Values estimated by a neural network:

Calculations on Al$_{2}$Rh$_{2}$W$_{3}$ [P$\bar{4}$2m, no. 111] with ML-DFT (r2SCAN) yield a formation enthalpy of -0.36 eV atom⁻¹.